Learned estimates of DFT results for known or invented materials.

ML-r2SCAN+rVV10 and HSE06 run on LaPa14Cu7O41 (P-1, #2) finished: electronic dielectric constant = 5.2
ML-r²SCAN run on InCrNbO7 (P3, #143) finished: ion-clamped dielectric constant (r²SCAN) = 4.5
ML-HSE06 run on Zn4Te2SeS (I-42m, #121) finished: electronic dielectric constant = 6.6
ML-r²SCAN run on Sr3Ti2Ge(BO3)6 (P-1, #2) finished: ion-clamped dielectric constant (r²SCAN) = 3.4
ML-r²SCAN run on scheelite-type CsReO4 finished: ion-clamped dielectric constant (r²SCAN) = 2.5
ML-r2SCAN+U and PBEsol+U run on ZnMnSc2O6 (Pm, #6) finished: electronic dielectric constant = 6.2
ML-HSE06 run on Er4GaH3O6F2 (I-4, #82) finished: electronic dielectric constant = 3.5
ML-r²SCAN run on TiPtSn (F-43m, #216) finished: electronic dielectric constant = 18
ML-HSE06 run on ScTiMoO6 (P42nm, #102) finished: electronic dielectric constant = 5.8
ML-r²SCAN run on PdRe2O8 (P-4m2, #115) finished: ion-clamped dielectric constant (r²SCAN) = 3.5
ML-r²SCAN run on Ni2HgGeSeS3 (Pmm2, #25) finished: ion-clamped dielectric constant (r²SCAN) = 13
ML-HSE06 run on MgZrO3 (R-3, #148) finished: electronic dielectric constant = 3.7
ML-r²SCAN run on CsAgMgTe2 (I-4m2, #119) finished: ion-clamped dielectric constant (r²SCAN) = 5.5
ML-HSE06 run on FrLiF2 (C2/c, #15) finished: electronic dielectric constant = 2.2
ML-HSE06 run on KPa3O8 (Pm-3m, #221) finished: electronic dielectric constant = 4.6
ML-r2SCAN and r2SCAN+rVV10 run on Ba8H20BNaO4 (P21212, #18) finished: electronic dielectric constant = 3.4